formula; symmetry; method; B0 [GPa]
Ba2Pt2InSb3; Cm; ML-r2SCAN meta-GGA; 61